Rough figures, taken from calculations and perturbed at random

[approximate r2SCAN] TiO2, K interstitial, q = +1, rutile: rate-limiting migration barrier (along [0 0 1]) = 1.21 eV
[approximate HSE06] wurtzite GaN, Cd substituting for Ga directly beside an extra H atom between lattice sites: charge-conserving binding energy for Cd_Ga(-1) + H_i(+1) → Cd_Ga–H_i(0) = 1.49 eV